Learned estimates of DFT results for known or invented materials (not first-principles results).

Task: estimate the ML-r2SCAN+U result for aluminum copper manganese oxide (AlCuMnO4) [P2/m, #10].
Answer: E(lowest non-FM order) − E(FM) -20 meV per magnetic atom

Q: What does ML-r2SCAN+U give for ZnVO3 [P-1]?
A: The E(lowest non-FM order) − E(FM) is 1 meV per magnetic atom.

Task: estimate the ML-r2SCAN meta-GGA result for terbium ruthenium carbide (TbRuC) [P3, #143] (remark: 4f moments left out).
Answer: E(lowest non-FM order) − E(FM) 1 meV per magnetic atom

Q: What does ML-r2SCAN meta-GGA give for CaAl5Co8Pd4Au5 [P3m1, #156]?
A: The E(lowest non-FM order) − E(FM) is -8 meV per magnetic atom.

Q: What does ML-r2SCAN meta-GGA give for intermetallic Al5Fe12Pt15 [Cmme, #67]?
A: The E(lowest non-FM order) − E(FM) is 6 meV per magnetic atom.

Q: What does ML-r2SCAN+U give for barium molybdenum sulfide (BaMo2S4) [C2/c, #15]?
A: The E(lowest non-FM order) − E(FM) is -11 meV per magnetic atom.

Task: estimate the ML-r2SCAN+U result for thorium molybdenum oxide (ThMo2O6) [P42/mnm, #136].
Answer: E(lowest non-FM order) − E(FM) 1 meV per magnetic atom

Task: estimate the ML-r2SCAN meta-GGA result for nickel iron gallium telluride (NiFe2GaTe2) [P63/mmc, #194].
Answer: E(lowest non-FM order) − E(FM) -27 meV per magnetic atom

Q: What does ML-r2SCAN meta-GGA give for ruthenium cobalt beryllium silicide (RuCo2Be3Si2) [I4/mmm, #139]?
A: The E(lowest non-FM order) − E(FM) is -3 meV per magnetic atom.

Task: estimate the ML-r2SCAN+rVV10 result for iridium vanadium oxide (IrV2O7) [P-1, #2].
Answer: E(lowest non-FM order) − E(FM) -2 meV per magnetic atom

Task: estimate the ML-r2SCAN meta-GGA result for DyNi47Cu16 [I4/mmm] (remark: 4f moments left out).
Answer: E(lowest non-FM order) − E(FM) 10 meV per magnetic atom

Task: estimate the ML-r2SCAN+D4 result for V3SbSr2 [Cmcm, #63].
Answer: E(lowest non-FM order) − E(FM) -90 meV per magnetic atom